Predictions of a model fitted to DFT for possibly hypothetical materials (not first-principles results):

crystal  space group  system  theory  remark  result
amorphous Ga0.6Ba0.25Hf0.15O1.45  -  -  ML-r2SCAN+rVV10  a learned potential made the glass  density 5.8 g/cm^3
cubic Y2MgSe4  Fd-3m  -  ML-r2SCAN+rVV10  -  hole effective mass m_p* 0.9 m0
triclinic Na6Cd2Hg  P-1  neutral Hg vacancy, mercury chemical potential at its upper limit  ML-r²SCAN  -  formation energy 0.8 eV
triclinic CoSn(SO4)2  P-1  -  ML-r²SCAN  -  hole effective mass m_p* 5 m0
Sr2Nb2O7(010) covered by Ag3PO4(110)  -  -  ML-r2SCAN+rVV10 with HSE06 band edges  -  band offset VBM(film) − VBM(substrate) 1.5 eV
YZnSn  P63/mmc  -  ML-r²SCAN  -  electrical resistivity at 300 K 29 micro-ohm cm
Cs3CuH5  I4/mcm  -  ML-r²SCAN  -  hole effective mass m_p* 1.0 m0
monoclinic LuMoO4  P2/c  neutral O vacancy, oxygen chemical potential at its upper limit  ML-r2SCANh  -  formation energy 4.7 eV